Estimated by a model fitted to DFT

Within ML-estimated r2SCAN+rVV10, cubic Nb3Au (110) on top of monoclinic Ta6S (10-1) is found to have an ideal work of separation of 5 J/m^2. Ni(001) on HfO2(001) (tetragonal zirconia structure) was studied in ML-estimated r2SCAN+rVV10 (remark: this method failed a lab check: a work of adhesion's change between two substrates), where its ideal work of separation equals 1.6 J/m^2. Within ML-estimated r2SCAN+rVV10, Fm-3m Al(111) on Pmmn RuB2(100) is found to have an ideal work of separation of 3 J/m^2. Within ML-estimated r2SCAN+rVV10, Cmcm YGe3(010) on Fd-3m ScNi2(100) is found to have an ideal work of separation of 3.1 J/m^2.